A fitted model's guesses for known or invented materials.

W4SiC2 (Ima2), Si_W + W_Si antisite pair, charge: 0 by ML-DFT-r2SCAN => energy to exchange two nearby atoms 3.01 eV
AlB2 (aluminium diboride) (P6/mmm), B_Al + Al_B antisite pair, charge: 0 by ML-DFT-r2SCAN => energy to exchange two nearby atoms 4.53 eV